EuMo2Pd9 (space group P4/mmm)
functional: ML-DFT-r2SCAN
bare conduction-electron plasma energy Ep: 2.65 eV

Mg5Ni4Sn10GePt4 (space group R-3m)
functional: ML-DFT-r2SCAN
ε″ (interband, 3 eV): 15.0

FeCrTe5 (space group Pnnm)
functional: ML-r²SCAN+rVV10
ferromagnetic stabilization energy relative to the lowest competing magnetic order: -27 meV per magnetic atom

Ca3AlP3 (space group Pnma), Se_P
functional: ML-r²SCAN with HSE06 band edges
remark: further charges may be stable
(+/0) defect level below the bottom of the conduction band: 0.01 eV

MgNi3C (space group Pm-3m)
functional: ML-DFT-r2SCAN
ε″ (interband, 1.5 eV): 15.0

Sc2RhGeAl4 (space group P4/mmm)
functional: ML-DFT-r2SCAN
ε″ (interband, 3 eV): 14.2

film of Cu3Au(111) on Al-terminated Ti2AlC(0001) (211 MAX type)
functional: ML-r²SCAN+rVV10
remark: this method failed a lab check
equilibrium wetting angle θeq: 31 degrees

TaCOF7 (space group Pnna)
functional: ML-r²SCAN with spin–orbit coupling
magnitude of the valence-band spin splitting: 0.00 meV

RbAsV2O8 (space group P-3)
functional: ML-DFT-HSE06
estimated lowest direct bandgap including spin-orbit interaction: 4.35 eV

Au2HgAs2 (space group C2/m)
functional: ML-DFT-r2SCAN
compressional wave velocity: 2.63 km/s

distrontium silicate (space group I4/mmm)
functional: ML-DFT-r2SCAN
bandgap (r2SCAN, SOC not included): 4.65 eV

SrMgNbO4F (space group C2/c)
functional: ML-r²SCAN with spin–orbit coupling
magnitude of the valence-band spin splitting: 0.00 meV

CuPd3Sb4 (space group P4_2/m)
functional: ML-DFT-r2SCAN
bare conduction-electron plasma energy Ep: 4.49 eV

Sc2ZnF8 (space group C2/m)
functional: ML-DFT-r2SCAN
Fröhlich polaron coupling constant for holes: 10.4

RhPd2Ir8 (space group C2/m)
functional: ML-DFT-r2SCAN
root mean square (RMS) electron velocity on the Fermi surface: 4.05 ×10⁵ m/s

La3NbAg2Pd5 (space group F-43m)
functional: ML-DFT-r2SCAN
negative of the ratio of the real to the imaginary part of the permittivity at 633 nm: 0.10